Ga0.25In0.75As/Zn0.625Mg0.375S0.6875Se0.3125 heterostructure, (001) orientation, at the in-plane lattice constant of Si0.5Ge0.5 / ML-HSE06 with spin–orbit coupling (remark: this method failed a lab check) / hole barrier from In0.75Ga0.25As into Zn0.625Mg0.375S0.6875Se0.3125 1.8 eV
InP/Al0.3125Ga0.6875As0.5625P0.4375 on GaP(001) / ML-HSE06 with spin–orbit coupling (remark: this method failed a lab check) / hole barrier from InP into Al0.3125Ga0.6875As0.5625P0.4375 0.1 eV
GaAs0.875P0.125/In0.25Al0.625Ga0.125As0.75P0.25 on GaAs(110) / ML-HSE06 with spin–orbit coupling (remark: this method failed a lab check) / hole barrier from GaAs0.875P0.125 into In0.25Al0.625Ga0.125As0.75P0.25 0.3 eV
Ge/Ge0.875Si0.125 heterostructure, (001) orientation, at the in-plane lattice constant of GaSb / ML-HSE06 with spin–orbit coupling (remark: this method failed a lab check) / hole barrier from Ge into Si0.125Ge0.875 0.1 eV
Ga0.4375Al0.5625As/InP heterostructure, (001) orientation, at the in-plane lattice constant of GaAs0.5P0.5 / ML-HSE06 with spin–orbit coupling (remark: this method failed a lab check) / hole barrier from Al0.5625Ga0.4375As into InP 0.0 eV
Ga0.0625In0.9375P/GaSb0.5As0.5 heterostructure, (001) orientation, at the in-plane lattice constant of InP / ML-HSE06 with spin–orbit coupling (remark: this method failed a lab check) / hole barrier from In0.9375Ga0.0625P into GaAs0.5Sb0.5 -0.8 eV
Al0.4375Ga0.5625As0.6875P0.3125/GaAs heterostructure, (001) orientation, at the in-plane lattice constant of GaP / ML-HSE06 with spin–orbit coupling (remark: this method failed a lab check) / hole barrier from Al0.4375Ga0.5625As0.6875P0.3125 into GaAs -0.5 eV
Si0.59375Ge0.40625/Si0.875Ge0.0625Sn0.0625 on Si0.28125Ge0.71875(001) / ML-HSE06 with spin–orbit coupling (remark: this method failed a lab check) / hole barrier from Si0.59375Ge0.40625 into Si0.875Ge0.0625Sn0.0625 0.1 eV
GaAs/Si heterostructure, (001) orientation, at the in-plane lattice constant of Si / ML-HSE06 with spin–orbit coupling (remark: this method failed a lab check) / hole barrier from GaAs into Si 0.5 eV
Cd0.5Zn0.5Se/Al0.8125In0.1875As heterostructure, (001) orientation, at the in-plane lattice constant of GaAs / ML-HSE06 with spin–orbit coupling (remark: this method failed a lab check) / hole barrier from Zn0.5Cd0.5Se into In0.1875Al0.8125As -0.5 eV
Hg0.1875Zn0.5Mg0.3125S0.25Te0.75/Al0.0625In0.9375As heterostructure, (001) orientation, at the in-plane lattice constant of InAs0.8125Sb0.1875 / ML-HSE06 with spin–orbit coupling (remark: this method failed a lab check) / hole barrier from Hg0.1875Zn0.5Mg0.3125S0.25Te0.75 into In0.9375Al0.0625As -0.3 eV
MgTe0.25Se0.75/MgS heterostructure, (001) orientation, at the in-plane lattice constant of InP / ML-HSE06 with spin–orbit coupling (remark: this method failed a lab check) / hole barrier from MgSe0.75Te0.25 into MgS 1.3 eV
In0.375Al0.1875Ga0.4375Sb/AlSb heterostructure, (001) orientation, at the in-plane lattice constant of In0.375Al0.625Sb / ML-HSE06 with spin–orbit coupling (remark: this method failed a lab check) / hole barrier from In0.375Al0.1875Ga0.4375Sb into AlSb 0.3 eV
Al0.75In0.25N/Ga0.125Al0.875N heterostructure, (0001) orientation, at the in-plane lattice constant of GaN / ML-HSE06 with spin–orbit coupling (remark: this method failed a lab check) / hole barrier from In0.25Al0.75N into Al0.875Ga0.125N 0.3 eV
InSb0.25As0.75/In0.3125Al0.25Ga0.4375As0.75Sb0.25 heterostructure, (110) orientation, at the in-plane lattice constant of GaSb / ML-HSE06 with spin–orbit coupling (remark: this method failed a lab check) / hole barrier from InAs0.75Sb0.25 into In0.3125Al0.25Ga0.4375As0.75Sb0.25 0.1 eV
In0.1875Al0.8125As0.1875P0.8125/Ge heterostructure, (110) orientation, at the in-plane lattice constant of GaAs / ML-HSE06 with spin–orbit coupling (remark: this method failed a lab check) / hole barrier from In0.1875Al0.8125As0.1875P0.8125 into Ge -1.4 eV
GaAs/Hg0.6875Mg0.3125S0.9375Se0.0625 on Ge(110) / ML-HSE06 with spin–orbit coupling (remark: this method failed a lab check) / hole barrier from GaAs into Hg0.6875Mg0.3125S0.9375Se0.0625 0.9 eV
In0.3125Al0.5Ga0.1875As/GaAs0.9375P0.0625 on AlP0.3125Sb0.6875(001) / ML-HSE06 with spin–orbit coupling (remark: this method failed a lab check) / hole barrier from In0.3125Al0.5Ga0.1875As into GaAs0.9375P0.0625 -0.4 eV
GaSb/In0.1875Al0.8125As0.1875Sb0.8125 on InP(110) / ML-HSE06 with spin–orbit coupling (remark: this method failed a lab check) / hole barrier from GaSb into In0.1875Al0.8125As0.1875Sb0.8125 0.5 eV
In0.5625Al0.4375Sb/In0.875Al0.125As0.5625Sb0.4375 on InAs(001) / ML-HSE06 with spin–orbit coupling (remark: this method failed a lab check) / hole barrier from In0.5625Al0.4375Sb into In0.875Al0.125As0.5625Sb0.4375 0.3 eV
In0.1875Al0.1875Ga0.625As0.5Sb0.5/In0.5Al0.5As0.75Sb0.25 heterostructure, (110) orientation, at the in-plane lattice constant of InP / ML-HSE06 with spin–orbit coupling (remark: this method failed a lab check) / hole barrier from In0.1875Al0.1875Ga0.625As0.5Sb0.5 into In0.5Al0.5As0.75Sb0.25 0.3 eV
In0.5Al0.375Ga0.125As/Hg0.25Zn0.5Cd0.25Se heterostructure, (001) orientation, at the in-plane lattice constant of InAs / ML-HSE06 with spin–orbit coupling (remark: this method failed a lab check) / hole barrier from In0.5Al0.375Ga0.125As into Hg0.25Zn0.5Cd0.25Se 0.4 eV
Mg0.8125Zn0.1875Se/Al0.6875Ga0.3125As0.25Sb0.75 heterostructure, (001) orientation, at the in-plane lattice constant of InP / ML-HSE06 with spin–orbit coupling (remark: this method failed a lab check) / hole barrier from Zn0.1875Mg0.8125Se into Al0.6875Ga0.3125As0.25Sb0.75 -2.1 eV
Zn0.6875Mg0.3125O/Al0.875In0.125N heterostructure, (0001) orientation, at the in-plane lattice constant of ZnO / ML-HSE06 with spin–orbit coupling (remark: this method failed a lab check) / hole barrier from Mg0.3125Zn0.6875O into In0.125Al0.875N 0.2 eV
Zn0.9375Mg0.0625O/Ga0.8125Al0.1875N heterostructure, (0001) orientation, at the in-plane lattice constant of AlN / ML-HSE06 with spin–orbit coupling (remark: this method failed a lab check) / hole barrier from Mg0.0625Zn0.9375O into Al0.1875Ga0.8125N 0.2 eV
GaSb/Ga0.875Al0.125Sb heterostructure, (110) orientation, at the in-plane lattice constant of InP / ML-HSE06 with spin–orbit coupling (remark: this method failed a lab check) / hole barrier from GaSb into Al0.125Ga0.875Sb 0.1 eV
In0.6875Al0.3125As0.0625Sb0.9375/In0.25Al0.4375Ga0.3125Sb heterostructure, (001) orientation, at the in-plane lattice constant of GaSb / ML-HSE06 with spin–orbit coupling (remark: this method failed a lab check) / hole barrier from In0.6875Al0.3125As0.0625Sb0.9375 into In0.25Al0.4375Ga0.3125Sb 0.1 eV
AlSb0.1875As0.8125/InP0.25As0.75 heterostructure, (001) orientation, at the in-plane lattice constant of In0.25Al0.75As / ML-HSE06 with spin–orbit coupling (remark: this method failed a lab check) / hole barrier from AlAs0.8125Sb0.1875 into InAs0.75P0.25 -0.4 eV
In0.5Ga0.5As/Si0.40625Ge0.5Sn0.09375 on Si(001) / ML-HSE06 with spin–orbit coupling (remark: this method failed a lab check) / hole barrier from In0.5Ga0.5As into Si0.40625Ge0.5Sn0.09375 -0.2 eV
Al0.4375Ga0.5625As0.5625P0.4375/Al0.3125In0.6875P heterostructure, (001) orientation, at the in-plane lattice constant of In0.25Ga0.75P / ML-HSE06 with spin–orbit coupling (remark: this method failed a lab check) / hole barrier from Al0.4375Ga0.5625As0.5625P0.4375 into In0.6875Al0.3125P 0.1 eV
Ga0.375Al0.625N/Al0.875In0.125N heterostructure, (0001) orientation, at the in-plane lattice constant of In0.1875Al0.8125N / ML-HSE06 with spin–orbit coupling (remark: this method failed a lab check) / hole barrier from Al0.625Ga0.375N into In0.125Al0.875N 0.1 eV
In0.6875Al0.0625Ga0.25As/AlP0.5625As0.4375 heterostructure, (001) orientation, at the in-plane lattice constant of InP / ML-HSE06 with spin–orbit coupling (remark: this method failed a lab check) / hole barrier from In0.6875Al0.0625Ga0.25As into AlAs0.4375P0.5625 0.5 eV